Surrogate-model predictions

P6/mmm ThNi2(0001) on Fm-3m Au(111) / ML-predicted r2SCAN+rVV10 / interfacial work of separation: 3.1 J/m²
Cmcm TaB(111) on C2/m NbSb2(10-1) / ML-predicted r2SCAN+rVV10 / interfacial work of separation: 2 J/m²
La(111) on CoSi2(110) (fluorite structure) / ML-predicted r2SCAN+rVV10 (remark: this method has passed no lab check, and failed one on pairs that react) / interfacial work of separation: 3.1 J/m²
Pm-3m HfIr3(111) on P-3m1 SiTe2(0001) / ML-predicted r2SCAN+rVV10 / interfacial work of separation: 2.4 J/m²
Fm-3m NaCl(110) on Cmcm InI(001) / ML-predicted r2SCAN+rVV10 / interfacial work of separation: 0.3 J/m²
film of holmium monotelluride (100) on Ta2Se(001) / ML-predicted r2SCAN+rVV10 / interfacial work of separation: 0.6 J/m²
film of terbium monotelluride (100) on iridium(111) / ML-predicted r2SCAN+rVV10 / interfacial work of separation: 2.8 J/m²
film of iron platinum (101) on calcium chloride (110) / ML-predicted r2SCAN+rVV10 (remark: this method failed a lab check: work of separation) / interfacial work of separation: 0.6 J/m²
Pm-3m VIr3(111) on Fm-3m SrF2(111) / ML-predicted r2SCAN+rVV10 (remark: this method failed a lab check: work of separation) / interfacial work of separation: 0.7 J/m²
film of ThIr5(10-10) on bismuth selenide (0001) / ML-predicted r2SCAN+rVV10 (remark: this method failed a lab check: work of separation) / interfacial work of separation: 2 J/m²
film of titanium(0001) on LaPd3(100) / ML-predicted r2SCAN+rVV10 / interfacial work of separation: 4.6 J/m²
Ce(001) on PtSi(210) (MnP structure) / ML-predicted r2SCAN+rVV10 (remark: this method has passed no lab check, and failed one on pairs that react) / interfacial work of separation: 3.3 J/m²
film of Co2FeGa(111) on bismuth(0001) / ML-predicted r2SCAN+rVV10 / interfacial work of separation: 1.8 J/m²
film of indium monotelluride (111) on zirconium disilicide (001) / ML-predicted r2SCAN+rVV10 / interfacial work of separation: 1.1 J/m²
film of lutetium(10-10) on potassium hydride (100) / ML-predicted r2SCAN+rVV10 (remark: this method failed a lab check: work of separation) / interfacial work of separation: 0.8 J/m²
film of aluminum tetraoxycarbide (110) on tetragonal germanium dioxide (101) / ML-predicted r2SCAN+rVV10 / interfacial work of separation: 1.7 J/m²
Pa-3 PdSb2(100) on I41/amd Mo2N(001) / ML-predicted r2SCAN+rVV10 / interfacial work of separation: 1.9 J/m²
Fm-3m Rh2P(111) on Pm-3m PrMg(100) / ML-predicted r2SCAN+rVV10 / interfacial work of separation: 3 J/m²
P6/mmm YCu5(10-10) on Cmc21 Si2N2O(110) / ML-predicted r2SCAN+rVV10 (remark: this method failed a lab check: work of separation) / interfacial work of separation: 2.7 J/m²
film of HfRu(110) on AlGaN2(100) [wurtzite (11-20)] / ML-predicted r2SCAN+rVV10 (remark: this method failed a lab check: work of separation) / interfacial work of separation: 2.8 J/m²
Pm-3m TiRe(100) on Cmcm ScGe2(010) / ML-predicted r2SCAN+rVV10 / interfacial work of separation: 4.3 J/m²
ZrO2-ended cubic perovskite-type barium zirconate (001)/iron(110) interface / ML-predicted r2SCAN+rVV10 (remark: this method failed a lab check: a work of adhesion's change between two substrates) / interfacial work of separation: 1.6 J/m²
Pt(111) on NaCl(110) (rock salt structure) / ML-predicted r2SCAN+rVV10 (remark: this method failed a lab check: a work of adhesion's change between two substrates) / interfacial work of separation: 0.7 J/m²
film of TaNi3(100) on niobium monoboride (010) / ML-predicted r2SCAN+rVV10 / interfacial work of separation: 4.7 J/m²
film of silver(100) on Y3Ge5(011) / ML-predicted r2SCAN+rVV10 / interfacial work of separation: 1.7 J/m²
Cmcm CaAg(010) on P63/mcm Zr5Si3(0001) / ML-predicted r2SCAN+rVV10 / interfacial work of separation: 1.8 J/m²
film of HoRh(110) on cadmium metaarsenate (10-10) / ML-predicted r2SCAN+rVV10 (remark: this method failed a lab check: work of separation) / interfacial work of separation: 3.7 J/m²
P4/mmm FePt(100) on C2/m Ga2O3(100) / ML-predicted r2SCAN+rVV10 (remark: this method failed a lab check: work of separation) / interfacial work of separation: 1.1 J/m²
ruthenium diboride-type ruthenium diboride (110)/yttrium(0001) interface / ML-predicted r2SCAN+rVV10 (remark: this method has passed no lab check, and failed one on pairs that react) / interfacial work of separation: 3.8 J/m²
film of strontium(10-11) on lanthanum fluorosulfide (001) / ML-predicted r2SCAN+rVV10 (remark: this method failed a lab check: work of separation) / interfacial work of separation: 0.9 J/m²
film of strontium molybdate (112) on lanthanum hafnate (110) / ML-predicted r2SCAN+rVV10 / interfacial work of separation: 0.8 J/m²
delafossite-type PtCoO2(01−12)/copper(111) interface / ML-predicted r2SCAN+rVV10 (remark: this method has passed no lab check, and failed one on pairs that react) / interfacial work of separation: 2.2 J/m²